# Learned estimates of DFT results for materials that may not exist (not first-principles results)

* GaSb (110)–YSi interface: ML-r²SCAN interfacial energy 0.01 J m-2
* Ti5Si3 on CdZnTe2(001): ML-r²SCAN interfacial energy 0.72 J m-2
* CdTe (001)–Zr6FeAl2 interface: ML-r²SCAN interfacial energy -0.06 J m-2
* Ga2AsP (001)–RhGa interface: ML-r²SCAN interfacial energy 1.05 J m-2
* Si (110)–LaC2 interface: ML-r²SCAN interfacial energy 0.25 J m-2
* InAlP2 (001)–CoGa interface: ML-r²SCAN interfacial energy 0.77 J m-2
* ZnO (0001)–PtIn2 interface: ML-r²SCAN interfacial energy 1.24 J m-2
* 6H-SiC (0001)–Lu5Si3 interface: ML-r²SCAN interfacial energy 1.67 J m-2
* In2AsP (110)–LaCu2 interface: ML-r²SCAN interfacial energy -1.35 J m-2
* SiGe (001)–Hf5Si3 interface: ML-r²SCAN interfacial energy 0.94 J m-2
* β-Ga2O3 (010)–PdSi interface: ML-r²SCAN interfacial energy 0.76 J m-2
* BP (001)–Pd5B2 interface: ML-r²SCAN interfacial energy 0.93 J m-2
* Ga2AsSb (001)–ErAs interface: ML-r²SCAN interfacial energy 0.88 J m-2
* c-BN (110)–Zr3Au interface: ML-r²SCAN interfacial energy 2.52 J m-2
* Pt2Ge on CdZnTe2(001): ML-r²SCAN interfacial energy 0.68 J m-2
* Ir on AlN(0001): ML-r²SCAN interfacial energy 2.60 J m-2
* InAs (001)–V3Rh interface: ML-r²SCAN interfacial energy 0.88 J m-2
* InGaP2 (110)–PtPb4 interface: ML-r²SCAN interfacial energy 0.59 J m-2
* ZnO (0001)–NbN interface: ML-r²SCAN interfacial energy -1.77 J m-2
* CdS (000-1)–In interface: ML-r²SCAN interfacial energy -0.13 J m-2
* Si (001)–Au2Ga interface, with Sb segregation: ML-r²SCAN interfacial energy 0.48 J m-2
* Dy on 6H-SiC(0001): ML-r²SCAN interfacial energy 0.70 J m-2
* CdS (000-1)–TiAl interface: ML-r²SCAN interfacial energy -0.46 J m-2
* InAlAs2 (110)–Rh2Si interface: ML-r²SCAN interfacial energy 0.87 J m-2
* GaP (001)–YC2 interface: ML-r²SCAN interfacial energy -0.25 J m-2
* Si (110)–VIr interface, with Pt segregation: ML-r²SCAN interfacial energy -0.08 J m-2
* AlGaAs2 (110)–TiGe2 interface: ML-r²SCAN interfacial energy 1.02 J m-2
* InAlP2 (110)–RhO2 interface: ML-r²SCAN interfacial energy -5.30 J m-2
* InAs (001)–YS interface: ML-r²SCAN interfacial energy 0.16 J m-2
* CdS (0001)–ScRu interface: ML-r²SCAN interfacial energy -1.18 J m-2
* IrSi on α-Ga2O3(0001): ML-r²SCAN interfacial energy 0.73 J m-2
* α-Ga2O3 (0001)–RuB2 interface: ML-r²SCAN interfacial energy 0.65 J m-2